ML-r²SCAN gives Hf8CoSi3 in P422 (remark: without LO-TO splitting) a highest Γ-point phonon frequency of 338 cm⁻¹.
ML-r²SCAN predicts that Rb2KRhH6 in No. 225 (remark: without LO-TO splitting) has a highest Γ-point phonon frequency of 1854 cm⁻¹.